amorphous Si46Ni39Mg15 oxynitride with 47% N | ML-r²SCAN with HSE06's shift (remark: a learned potential made the glass; this method failed a lab check) | predicted E<sub>Tauc</sub>: 3.71 eV
Fm-3m HoTe(100) on P-3m1 Nd2O3(0001) | ML-r²SCAN+rVV10 with HSE06 band edges (remark: this method failed a lab check; 4f levels left out) | n-type SBH: 0.92 eV
β-Al0.5Ga1.5O3/β-Y1.25Ga0.75O3 on β-Al0.25Ga1.75O3(010) | an ML model of a dielectric-dependent hybrid + spin-orbit coupling (remark: this method failed a lab check) | barrier height for holes going from the first layer to the second layer: 0.04 eV
CuBe2InS4 (I-42m) | ML-r²SCAN | electron band mass: 0.37 mₑ
Ti2Be2Mg (Cmmm), (010) surface | ML-BEEF-vdW, on RPBE's structures | BEEF-vdW hydrogen adsorption energy E<sub>ads</sub>: -0.67 eV
K2Pd6O13 (C2/m) | ML-r²SCANh | static ε<sub>r</sub>: 9.6
graphite/1L SnS<sub>2</sub> contact | ML-r²SCAN+rVV10 | ideal work of separation (unrelaxed): 0.28 J m-2
a-Ta<sub>55</sub>Sb<sub>37</sub>As<sub>8</sub> | ML-r²SCAN+rVV10 (remark: a learned potential made the glass) | gravimetric density: 11.69 g/cm3